README: all listed values are machine-learned estimates of what the stated method would give and should not be cited as calculations or measurements. Some random noise has been added.

With exchange and correlation described by ML-estimated HSE06, the interstitial-to-cluster binding energy for an interstitial C atom attached to a cluster of two S substituted next to a vacancy in Si (Fd-3m) (remark: all defects neutral) is 2.13 eV.
ML-estimated HSE06 puts the stepwise interstitial binding energy for one Cu atom in an interstitial position trapped by a vacancy with two As on neighbouring lattice sites in silicon (remark: all defects neutral) at 3.52 eV.
Estimated binding energy (energy released when two neutral defects form a neutral pair) for the Au_i defect paired with the Cl_Si substitutional defect at nearest-neighbour distance in Si (ML-estimated HSE06): about 2.7 eV.
With the ML-estimated HSE06 functional, the overall binding energy for the vacancy-centred MgTeV cluster in silicon (remark: all defects neutral) works out to about 5.69 eV.
Checked the ML-estimated HSE06 binding energy for SiGe containing interstitial vanadium and an interstitial Na atom as nearest neighbours (remark: all defects neutral) and got 1.21 eV.
Q: What is the ML-estimated HSE06 binding energy for an extra Hf atom between lattice sites directly beside In at a site normally held by Si in silicon (remark: all defects neutral)? A: about 1.4 eV.
We report the ML-estimated HSE06 binding energy (neutral pair relative to its separate neutral parts, positive if bound) for the Zr_i defect directly beside a substitutional Ru atom in silicon as 1.7 eV.
The ML-estimated HSE06 value of the trap binding energy (last interstitial only, all species neutral, positive if trapped) for one Ag atom in an interstitial position held at the Te2V complex in germanium is 2.8 eV.
Entry for substitutional Sn on the Ge site and Mn substituting for Ge on neighbouring sites in Ge: ML-estimated HSE06 pair binding energy (energy of the isolated neutral defects minus that of the neutral pair) = 0.38 eV.
For a system consisting of an interstitial Cr atom and Cl on a host lattice site in adjacent positions in the Si lattice, the ML-estimated HSE06 pair dissociation energy (energy needed to split the neutral pair into isolated neutral defects) is about 2.0 eV.
For a complex of one vacancy and one In and two Sb on adjoining lattice sites in germanium (remark: all defects neutral), ML-estimated HSE06 gives the cumulative binding energy as about 4.5 eV.
The neutral binding energy (referenced to the two isolated neutral defects, positive if pairing is favoured) for Si with one N atom in place of a host Si atom sitting right next to Ge occupying one Si site, according to ML-estimated HSE06, is 0.4 eV.
As for a single Ni interstitial added to a vacancy with one Zn on neighbouring lattice sites in germanium, the interstitial binding energy (relative to the existing neutral cluster and a distant neutral interstitial, positive if bound) with ML-estimated HSE06 comes out at about 2.9 eV.
The ML-estimated HSE06 prediction for the trapping energy (energy released when the neutral cluster binds one more neutral interstitial) of an extra Nb atom between lattice sites bound to a vacancy decorated with four C on adjacent substitutional sites in silicon is 3.1 eV.
The predicted neutral binding energy (referenced to the two isolated neutral defects, positive if pairing is favoured) for Br on the Ge sublattice and H at an interstitial site side by side in SiGe, ordered as zinc blende (the real alloy is random), using ML-estimated HSE06, is 2.0 eV.
